Machine-learning estimates, not calculations

estimated HSE06 hybrid DFT gives the K–vacancy complex (K_i–V_N) in GaN (gallium nitride) a binding energy (positive if they attract) (v_N(-1) + K_i(+1) → v_N–K_i(0)) of 1.34 eV.
ML-estimated HSE06 hybrid DFT predicts that the Sc–Au complex (Sc_Si–Au_Si) in 4H-silicon carbide has a binding energy (positive if they attract) (Au_Si(0) + Sc_Si(0) → Au_Si–Sc_Si(0)) of 0.5 eV.
estimated HSE06 hybrid DFT gives Ca on Ga's site next to Mo on Ga's site in beta-Ga2O3 [C2/m] a binding energy (positive if they attract) (Ca_Ga(-1) + Mo_Ga(+2) → Ca_Ga–Mo_Ga(+1)) of 0.91 eV.
ML-predicted HSE06 hybrid DFT gives the F–C complex (F_i–C_Ca) in cubic calcium fluoride a binding energy (positive if they attract) (C_Ca(+2) + F_i(0) → C_Ca–F_i(+2)) of 1.23 eV.
ML-estimated HSE06 hybrid DFT predicts that the P–Ca complex (P_Si–Ca_Ge) in zincblende SiGe (ordered alloy structure) has a binding energy (positive if they attract) (Fermi level at mid-gap) of 1.29 eV.
ML-HSE06 hybrid DFT predicts that the Si–C complex (Si_Zr–C_O) in HfZrO4 (HZO) [Pc] (ordered alloy structure) has a binding energy (positive if they attract) (C_O(-2) + Si_Zr(0) → C_O–Si_Zr(-2)) of 1 eV.
ML-estimated HSE06 hybrid DFT gives the vacancy–B complex (V_Hf–B_Hf) in monoclinic hafnium oxide a binding energy (positive if they attract) (B_Hf(-1) + v_Hf(0) → B_Hf–v_Hf(-1)) of 1.05 eV.
ML-predicted HSE06 hybrid DFT predicts that the Mn–Mn complex (Mn_B–Mn_B) in hexagonal boron nitride has a binding energy (positive if they attract) (between neutral defects) of 1.31 eV.
ML-predicted HSE06 hybrid DFT gives the N–Mg complex (N_i–Mg_In) in bixbyite indium oxide [Ia-3] a binding energy (positive if they attract) (between neutral defects) of 2.3 eV.
ML-estimated HSE06 hybrid DFT predicts that the K–P complex (K_i–P_O) in alpha-quartz silica has a binding energy (positive if they attract) (Fermi level at the valence band's top) of -1.03 eV.
ML-predicted HSE06 hybrid DFT predicts that the Zn–Au complex (Zn_C–Au_C) in cubic diamond (carbon) has a binding energy (positive if they attract) (between neutral defects) of 5.57 eV.
estimated HSE06 hybrid DFT predicts that N on Se's site next to interstitial Mn in zinc-blende ZnSe [F-43m] has a binding energy (positive if they attract) (Fermi level at the conduction band's bottom) of 0.51 eV.